# Machine-learning estimates for real and hypothetical materials (not simulated directly)

When CaInF6 in P-1, #2 (at T = 300 K) is calculated with ML-r2SCAN, the lattice thermal conductivity without isotope scattering is 1.65 W/m·K.
When LaBiTe3 in P1, #1 (at T = 300 K) is calculated with ML-r²SCAN+rVV10, the lattice thermal conductivity without isotope scattering is 0.88 W/m·K.
When CsMgP in P4/nmm (at 300 K) is calculated with ML-r2SCAN, the lattice thermal conductivity without isotope scattering is 3.2 W/m·K.
We ran ML-r²SCAN+rVV10 on K3GaBi2 in Ibam, #72 and found that its Tr(κL)/3 of the isotopically pure material at 300 K (BTE, r2SCAN functional) is 0.67 W/m·K.
We ran ML-r2SCAN on SrZnGeO4 in P4122, #91 (at T = 300 K) and found that its lattice thermal conductivity without isotope scattering is 2.96 W/m·K.
We ran ML-r2SCAN on Cs4Cd3Zn3Ge2Se12 in C2/c, #15 (temperature: 300) and found that its Tr(κL)/3 of the isotopically pure material at 300 K (BTE, r2SCAN functional) is 0.37 W/m·K.
When K4Li2TaSb3O13 in Cc is calculated with ML-r²SCAN+rVV10, the Tr(κL)/3 of the isotopically pure material at 300 K (BTE, r2SCAN functional) is 1.46 W/m·K.
When Rb2YSi4O10F in I4/m, #87 (at T = 300 K) is calculated with ML-r2SCAN, the lattice thermal conductivity without isotope scattering is 1.56 W/m·K.
When LaYNiS4 in Cmcm, #63 (at T = 300 K) is calculated with ML-r²SCAN+U, the lattice thermal conductivity without isotope scattering is 1.92 W/m·K.
We ran ML-r²SCAN+U on MnAs2TeO7 in P-1 (at 300 K) and found that its lattice thermal conductivity without isotope scattering is 2.51 W/m·K.
When C9H13NO3S2 in Pmn21, #31 is calculated with ML-r²SCAN+rVV10, the Tr(κL)/3 of the isotopically pure material at 300 K (BTE, r2SCAN functional) is 1.31 W/m·K.
We ran ML-r2SCAN on Mg2Sc2Te5 in C2/c, #15 and found that its Tr(κL)/3 of the isotopically pure material at 300 K (BTE, r2SCAN functional) is 1.85 W/m·K.
When PuMg3MnNi3ClO9 in P-1, #2 (at T = 300 K) is calculated with ML-r²SCAN+U, the lattice thermal conductivity without isotope scattering is 6.6 W/m·K.
We ran ML-r²SCAN+rVV10 on MnAlCeTe4 in I-4 and found that its Tr(κL)/3 of the isotopically pure material at 300 K (BTE, r2SCAN functional) is 1.24 W/m·K.
We ran ML-r2SCAN on Tl2SiS in I-42d, #122 (temperature: 300) and found that its Tr(κL)/3 of the isotopically pure material at 300 K (BTE, r2SCAN functional) is 0.95 W/m·K.
We ran ML-r²SCAN+rVV10 on Cs3InAs2 in Pbca (at 300 K) and found that its lattice thermal conductivity without isotope scattering is 0.311 W/m·K.
When Hf3Pt3As4 in I-43d, #220 (temperature: 300) is calculated with ML-r2SCAN, the Tr(κL)/3 of the isotopically pure material at 300 K (BTE, r2SCAN functional) is 1.63 W/m·K.
We ran ML-r2SCAN on CsB4O6 in R-3c (at 300 K) and found that its lattice thermal conductivity without isotope scattering is 1.82 W/m·K.
We ran ML-r2SCAN on Rb2TlGeSn4 in Cc, #9 (temperature: 300) and found that its Tr(κL)/3 of the isotopically pure material at 300 K (BTE, r2SCAN functional) is 0.37 W/m·K.
We ran ML-r²SCAN+rVV10 on Hf2WO7 in P4/nmm, #129 (at T = 300 K) and found that its lattice thermal conductivity without isotope scattering is 5.7 W/m·K.
We ran ML-r²SCAN+rVV10 on HgCd2Se2S in Cmc21, #36 (at T = 300 K) and found that its lattice thermal conductivity without isotope scattering is 0.84 W/m·K.
When AcLaW2N6 in Imm2, #44 (at T = 300 K) is calculated with ML-r2SCAN, the lattice thermal conductivity without isotope scattering is 6.8 W/m·K.
We ran ML-r2SCAN on Sc2Te2S in R-3m, #166 (at T = 300 K) and found that its lattice thermal conductivity without isotope scattering is 4.8 W/m·K.
We ran ML-r²SCAN+U on VTeO4 in Cmmm, #65 (at T = 300 K) and found that its lattice thermal conductivity without isotope scattering is 14.0 W/m·K.